- Cu₂CdSnTeSe₃ (Cm), substitutional Pr impurity at the Sn site: ML-HSE (remark: further charges may be stable; 4f levels left out) trap level Et − Ev (+1/0) 0.06 eV
- Cr2H6B3Ti3P5O20 (P21): ML-HSEsol predicted bandgap energy 2.59 eV
- Cu(001) on Ga2O3(010) (β-gallia structure): ML-r2SCAN+rVV10 with HSE06 band edges Schottky barrier height for electrons 1.26 eV
- Ba₂FeTeO₆ (C2/m), neutral O vacancy, O-rich limit: ML-r2SCAN+U E_f 3.26 eV
- Cs₂TeS₂(010) surface (Cmc2₁), from the bulk band edges: ML-HSE VBM depth below vacuum 3.79 eV
- Y₂Zr₃PaNb₂Rh₂(0001) surface (P3m1): ML-r²SCAN E_surf 1.43 J m-2
- Pt₃In/GaAs (110) stack: ML-r²SCAN interfacial energy 0.29 J m-2
- FeCl (2L): ML-r2SCAN+rVV10 (remark: this method failed a lab check) reversible work of separation per unit interface area 0.235 J m-2
- BABF (BaAl(BO₃)F₂) (P6₃/m): ML-r²SCAN (remark: without LO-TO splitting) highest Γ-point phonon frequency 1291 1/cm
- Sb₂SeS₂ (2L): ML-r2SCAN+rVV10 (remark: this method failed a lab check) reversible work of separation per unit interface area 0.287 J m-2
- PbSi₃In₄ (Cmmm): ML-r2SCAN+rVV10 elastic shear modulus 19.9 GPa
- germanium selenide (GeSe) (Pnma), (100) face: ML-r2SCAN+D4 VBM depth below vacuum 4.95 eV
- K₃LiSiO₄(110) surface (C2/c): ML-r²SCAN VBM depth below vacuum 3.48 eV
- Pr₂Co₅B₂(112̄2) surface (P6₃/mmc): ML-r²SCAN E_surf 1.73 J m-2
- Ag₃Ir₂Pd₂Au₂ (P3̄m1): ML-r²SCAN formation energy per atom 0.04 eV per atom
- Nb₃Au (110)/YScO₃ (100): ML-r2SCAN+rVV10 with HSE06 band edges (remark: this method failed a lab check) Schottky barrier height for electrons 1.94 eV
- Ti₆Sb₂Sr (Pm): ML-r²SCAN bare plasma frequency ωpl 1.38 eV
- SrLaV₃Bi₂O₁₃ (I4̄): ML-r²SCAN formation energy per atom -2.62 eV per atom
- SnSbBTe₄ (P2₁): ML-r2SCAN and r2SCAN+rVV10 εs 33.9
- Zn3WN4 (Pmn21), Zn and W on each other's sites, charge: 0: ML-r²SCAN E_f (close antisite pair) 4.71 eV
- LaFeIrSi2 (I-4m2): ML-r²SCAN formation energy per atom -0.81 eV per atom
- β-Al₁.₂₅In₀.₅Ga₀.₂₅O₃/β-(AlₓGa₁₋ₓ)₂O₃ (x = 0.25) heterojunction on β-Al₀.₂₅In₀.₅Sc₁.₂₅O₃(010): an ML model of a dielectric-dependent hybrid + spin-orbit coupling (remark: this method failed a lab check) CBM of β-Al₀.₅Ga₁.₅O₃ relative to β-Al₁.₂₅In₀.₅Ga₀.₂₅O₃ 0.02 eV
- Tb₂Ni₂Ru(112) surface (Immm): ML-r²SCAN E_surf 1.47 J m-2
- Ba₄TeS₃ (C2/c): ML-r2SCAN+rVV10 me* 0.46 m_e